Approximate values from a learned model:

Na₂Ca₄Si₄O₁₃ in P1̄, no. 2 by ML-r2SCAN -> pressure coefficient of the band gap dE_g/dP 60 meV/GPa
Sn₂AlF₆ in P4₂/mnm, no. 136 by ML-r²SCAN+U -> pressure coefficient of the band gap dE_g/dP -53 meV/GPa
K5Pr2C4O13F in P21/m by ML-r2SCAN (remark: 4f levels left out) -> pressure coefficient of the band gap dE_g/dP 43 meV/GPa
K₄BeN₂ in R3̄m, no. 166 by ML-r²SCAN+rVV10 -> pressure coefficient of the band gap dE_g/dP 115 meV/GPa
MgSc₂Sb₂S₁₃ in Cc, no. 9 by ML-r²SCAN+rVV10 -> pressure coefficient of the band gap dE_g/dP -45 meV/GPa
NaYO₂ in I4₁/amd, no. 141 by ML-r2SCAN -> pressure coefficient of the band gap dE_g/dP 93 meV/GPa
BaSeO3 in P21 by ML-r2SCAN -> pressure coefficient of the band gap dE_g/dP -30 meV/GPa
C10H12CoNO7P in P-1 by ML-r²SCAN+rVV10 -> pressure coefficient of the band gap dE_g/dP -41 meV/GPa
Y₃Co₂ScO₉ in P3̄m1, no. 164 by ML-r²SCAN+U -> pressure coefficient of the band gap dE_g/dP 10 meV/GPa
BaCaTa2O7 in Pnma by ML-r2SCAN -> pressure coefficient of the band gap dE_g/dP 14 meV/GPa
RbH in Fm3̄m, no. 225 by ML-r²SCAN+rVV10 -> pressure coefficient of the band gap dE_g/dP -45 meV/GPa
Ag(H₂SO₃)(HSO₃) in Pc, no. 7 by ML-r2SCAN -> pressure coefficient of the band gap dE_g/dP -12 meV/GPa
Rb2ReH9 in P-62m by ML-r2SCAN -> pressure coefficient of the band gap dE_g/dP -27 meV/GPa
Ag₂HgSnS₄ in I4̄, no. 82 by ML-r2SCAN -> pressure coefficient of the band gap dE_g/dP 18 meV/GPa
BiBr₃ in C2/m, no. 12 by ML-r²SCAN+rVV10 -> pressure coefficient of the band gap dE_g/dP -127 meV/GPa
Na₅O₅Br in Pmn2₁, no. 31 by ML-r2SCAN -> pressure coefficient of the band gap dE_g/dP 37 meV/GPa
NdO₂ in P4₂/mnm, no. 136 by ML-r²SCAN+U (remark: 4f levels left out) -> pressure coefficient of the band gap dE_g/dP 10 meV/GPa
Be₃(NO₄)F₃ in R3, no. 146 by ML-r2SCAN -> pressure coefficient of the band gap dE_g/dP 22 meV/GPa
ZnP₂O₆ in C2/c, no. 15 by ML-r²SCAN+U -> pressure coefficient of the band gap dE_g/dP 54 meV/GPa
CuSiF₆ in I4/mmm, no. 139 by ML-r2SCAN -> pressure coefficient of the band gap dE_g/dP -21 meV/GPa
Ag₂ZnGeSe₂S₂ in C2, no. 5 by ML-r2SCAN -> pressure coefficient of the band gap dE_g/dP 44 meV/GPa
K₃Ba₂Si₂Pb₃F₂₇ in P1̄, no. 2 by ML-r2SCAN -> pressure coefficient of the band gap dE_g/dP 29 meV/GPa
Ga4N2S3 in C2/m by ML-r2SCAN -> pressure coefficient of the band gap dE_g/dP 44 meV/GPa
LaS₂ in C2/m, no. 12 by ML-r²SCAN+rVV10 -> pressure coefficient of the band gap dE_g/dP -19 meV/GPa
SiVO₄ in Cmmm, no. 65 by ML-r²SCAN+U -> pressure coefficient of the band gap dE_g/dP -4 meV/GPa
PHSeF2 in P21/c by ML-r²SCAN+rVV10 -> pressure coefficient of the band gap dE_g/dP -107 meV/GPa
Ba3GaN3 in P63/m by ML-r2SCAN -> pressure coefficient of the band gap dE_g/dP 12 meV/GPa
Ba₃Al₃Te₆Cl₃O₂F₄ in P2₁2₁2₁, no. 19 by ML-r²SCAN+rVV10 -> pressure coefficient of the band gap dE_g/dP -18 meV/GPa
Sc₂(SO₄)₃ in P2₁/c, no. 14 by ML-r2SCAN -> pressure coefficient of the band gap dE_g/dP 62 meV/GPa
C₇H₅Cl₂O₂Sn in P2₁/m, no. 11 by ML-r²SCAN+rVV10 -> pressure coefficient of the band gap dE_g/dP -69 meV/GPa
ScAl2F9 in P321 by ML-r2SCAN -> pressure coefficient of the band gap dE_g/dP 58 meV/GPa